formula  functional  remark  hole barrier from the first layer into the second [eV]
NaNbO3/PbHf0.25Sn0.75O3 on NaNbO3(001)  an ML model of a dielectric-dependent hybrid with spin–orbit coupling  this method failed a lab check  -0.84
Ba0.5Sr0.5ZrO3/BaHf0.75Sn0.25O3 on Ba0.5Pb0.5Hf0.25Sn0.75O3(001)  an ML model of a dielectric-dependent hybrid with spin–orbit coupling  this method failed a lab check  0.01
interface of β-(Al$_{x}$Ga$_{1-x}$)$_{2}$O$_{3}$ (x = 0.25) with β-(Al$_{x}$Ga$_{1-x}$)$_{2}$O$_{3}$ (x = 0.625), strained to β-Ga$_{2}$O$_{3}$ ($\bar{2}$01)  an ML model of a dielectric-dependent hybrid with spin–orbit coupling  this method failed a lab check  0.25
interface of SrHfO$_{3}$ with BaZr$_{x}$Sn$_{1-x}$O$_{3}$ (x = 0.75), strained to BaZrO$_{3}$ (001)  an ML model of a dielectric-dependent hybrid with spin–orbit coupling  this method failed a lab check  -0.09
interface of CaSnO$_{3}$ with LaAl$_{x}$Sc$_{1-x}$O$_{3}$ (x = 0.25), strained to SrTiO$_{3}$ (001)  an ML model of a dielectric-dependent hybrid with spin–orbit coupling  this method failed a lab check  -0.90
interface of KNbO$_{3}$ with Y$_{x}$Bi$_{1-x}$ScO$_{3}$ (x = 0.5), strained to KTaO$_{3}$ (001)  an ML model of a dielectric-dependent hybrid with spin–orbit coupling  this method failed a lab check  -0.77
SrHf0.5Ti0.5O3/Sr0.5Pb0.5TiO3 on NdGaO3(001)  an ML model of a dielectric-dependent hybrid with spin–orbit coupling  this method failed a lab check  -1.42
interface of SrTi$_{x}$Ge$_{1-x}$O$_{3}$ (x = 0.75) with LaGa$_{x}$In$_{1-x}$O$_{3}$ (x = 0.5), strained to KNbO$_{3}$ (001)  an ML model of a dielectric-dependent hybrid with spin–orbit coupling  this method failed a lab check  0.28
interface of NaSbO$_{3}$ with YGa$_{x}$Lu$_{1-x}$O$_{3}$ (x = 0.25), strained to PrScO$_{3}$ (001)  an ML model of a dielectric-dependent hybrid with spin–orbit coupling  this method failed a lab check  -0.97
interface of Ba$_{x}$Sr$_{1-x}$HfO$_{3}$ (x = 0.5) with LaAl$_{x}$Y$_{1-x}$O$_{3}$ (x = 0.5), strained to PbZr$_{0.75}$Ti$_{0.25}$O$_{3}$ (001)  an ML model of a dielectric-dependent hybrid with spin–orbit coupling  this method failed a lab check  -0.45
interface of Ba$_{0.5}$Pb$_{0.5}$Zr$_{0.5}$Hf$_{0.5}$O$_{3}$ with LaScO$_{3}$, strained to PbHfO$_{3}$ (001)  an ML model of a dielectric-dependent hybrid with spin–orbit coupling  this method failed a lab check  0.43
interface of LaAl$_{x}$Sc$_{1-x}$O$_{3}$ (x = 0.5) with YGaO$_{3}$, strained to BaSn$_{0.5}$Ge$_{0.5}$O$_{3}$ (001)  an ML model of a dielectric-dependent hybrid with spin–orbit coupling  this method failed a lab check  0.02